- Ge<sub>0.09375</sub>Si<sub>0.90625</sub>/Al<sub>0.8125</sub>In<sub>0.1875</sub>P heterojunction on Si(110): ML-HSE06 with spin–orbit coupling (remark: this method failed a lab check) hole barrier from the first layer into the second 0.59 eV
- Hg0.375Cd0.625Te/Zn0.5Cd0.5Te on CdTe(001): ML-HSE06 with spin–orbit coupling (remark: this method failed a lab check) hole barrier from the first layer into the second 0.10 eV
- AlSb<sub>0.4375</sub>As<sub>0.5625</sub>/In<sub>0.5625</sub>Ga<sub>0.4375</sub>As<sub>0.8125</sub>P<sub>0.1875</sub> heterojunction on In<sub>0.3125</sub>Al<sub>0.375</sub>Ga<sub>0.3125</sub>As<sub>0.6875</sub>Sb<sub>0.3125</sub>(001): ML-HSE06 with spin–orbit coupling (remark: this method failed a lab check) hole barrier from the first layer into the second -0.06 eV
- Ga<sub>0.9375</sub>In<sub>0.0625</sub>As/Ge<sub>0.9375</sub>Si<sub>0.0625</sub> heterojunction on GaAs(001): ML-HSE06 with spin–orbit coupling (remark: this method failed a lab check) hole barrier from the first layer into the second -0.49 eV
- AlSb/Hg0.6875Mg0.3125S on In0.75Al0.25As(001): ML-HSE06 with spin–orbit coupling (remark: this method failed a lab check) hole barrier from the first layer into the second 1.24 eV
- In<sub>0.5</sub>Al<sub>0.0625</sub>Ga<sub>0.4375</sub>As/Al<sub>0.4375</sub>In<sub>0.5625</sub>As heterojunction on InP(001): ML-HSE06 with spin–orbit coupling (remark: this method failed a lab check) hole barrier from the first layer into the second 0.20 eV
- Ga<sub>0.25</sub>In<sub>0.75</sub>As/In<sub>0.1875</sub>Al<sub>0.8125</sub>As<sub>0.4375</sub>Sb<sub>0.5625</sub> heterojunction on InP(001): ML-HSE06 with spin–orbit coupling (remark: this method failed a lab check) hole barrier from the first layer into the second -0.13 eV
- In<sub>0.6875</sub>Al<sub>0.125</sub>Ga<sub>0.1875</sub>As/Al<sub>0.25</sub>Ga<sub>0.75</sub>As<sub>0.4375</sub>Sb<sub>0.5625</sub> heterojunction on In<sub>0.25</sub>Al<sub>0.75</sub>As(110): ML-HSE06 with spin–orbit coupling (remark: this method failed a lab check) hole barrier from the first layer into the second -0.37 eV
- Zn0.4375Cd0.5625Se/Hg0.1875Cd0.0625Mg0.75Se on In0.9375Al0.0625P(001): ML-HSE06 with spin–orbit coupling (remark: this method failed a lab check) hole barrier from the first layer into the second 0.37 eV
- In0.3125Ga0.6875As0.5625Sb0.4375/In0.8125Al0.1875P on GaAs(001): ML-HSE06 with spin–orbit coupling (remark: this method failed a lab check) hole barrier from the first layer into the second 1.18 eV
- GaP<sub>0.0625</sub>As<sub>0.9375</sub>/GaAs heterojunction on GaAs<sub>0.4375</sub>P<sub>0.5625</sub>(001): ML-HSE06 with spin–orbit coupling (remark: this method failed a lab check) hole barrier from the first layer into the second -0.03 eV
- GaAs0.75P0.25/Hg0.5Zn0.5S on GaAs(001): ML-HSE06 with spin–orbit coupling (remark: this method failed a lab check) hole barrier from the first layer into the second 0.90 eV
- Ge<sub>0.9375</sub>Si<sub>0.0625</sub>/In<sub>0.125</sub>Al<sub>0.4375</sub>Ga<sub>0.4375</sub>As heterojunction on GaAs(001): ML-HSE06 with spin–orbit coupling (remark: this method failed a lab check) hole barrier from the first layer into the second 0.74 eV
- In<sub>0.1875</sub>Al<sub>0.8125</sub>As<sub>0.3125</sub>P<sub>0.6875</sub>/Al<sub>0.625</sub>Ga<sub>0.375</sub>As<sub>0.6875</sub>Sb<sub>0.3125</sub> heterojunction on GaAs(001): ML-HSE06 with spin–orbit coupling (remark: this method failed a lab check) hole barrier from the first layer into the second -0.96 eV
- AlP0.25Sb0.75/In0.1875Ga0.8125As0.8125P0.1875 on GaSb(001): ML-HSE06 with spin–orbit coupling (remark: this method failed a lab check) hole barrier from the first layer into the second -0.17 eV
- Mg<sub>0.3125</sub>Cd<sub>0.6875</sub>S/GaAs<sub>0.25</sub>P<sub>0.6875</sub>Sb<sub>0.0625</sub> heterojunction on GaAs(001): ML-HSE06 with spin–orbit coupling (remark: this method failed a lab check) hole barrier from the first layer into the second -1.57 eV
- AlAs/AlAs0.3125P0.6875 on GaP0.8125Sb0.1875(001): ML-HSE06 with spin–orbit coupling (remark: this method failed a lab check) hole barrier from the first layer into the second 0.40 eV
- AlSb<sub>0.25</sub>As<sub>0.75</sub>/Zn<sub>0.875</sub>Hg<sub>0.125</sub>S heterojunction on InP(001): ML-HSE06 with spin–orbit coupling (remark: this method failed a lab check) hole barrier from the first layer into the second 0.89 eV
- In0.5625Ga0.4375As/CdSe on GaSb(001): ML-HSE06 with spin–orbit coupling (remark: this method failed a lab check) hole barrier from the first layer into the second 0.89 eV
- GaAs<sub>0.375</sub>P<sub>0.5</sub>Sb<sub>0.125</sub>/Ga<sub>0.625</sub>Al<sub>0.375</sub>P heterojunction on Al<sub>0.5</sub>Ga<sub>0.5</sub>P(001): ML-HSE06 with spin–orbit coupling (remark: this method failed a lab check) hole barrier from the first layer into the second 0.91 eV
- Al<sub>0.9375</sub>In<sub>0.0625</sub>As/Al<sub>0.3125</sub>In<sub>0.6875</sub>As heterojunction on GaAs(001): ML-HSE06 with spin–orbit coupling (remark: this method failed a lab check) hole barrier from the first layer into the second -0.55 eV
- Cd<sub>0.25</sub>Mg<sub>0.75</sub>S<sub>0.1875</sub>Se<sub>0.8125</sub>/InP<sub>0.5</sub>As<sub>0.5</sub> heterojunction on InP(001): ML-HSE06 with spin–orbit coupling (remark: this method failed a lab check) hole barrier from the first layer into the second -1.40 eV
- AlSb<sub>0.5</sub>As<sub>0.5</sub>/GaSb<sub>0.5</sub>As<sub>0.5</sub> heterojunction on InAs<sub>0.75</sub>P<sub>0.25</sub>(110): ML-HSE06 with spin–orbit coupling (remark: this method failed a lab check) hole barrier from the first layer into the second -0.48 eV
- Si0.96875Ge0.03125/CdS0.9375Se0.0625 on Si(110): ML-HSE06 with spin–orbit coupling (remark: this method failed a lab check) hole barrier from the first layer into the second 0.88 eV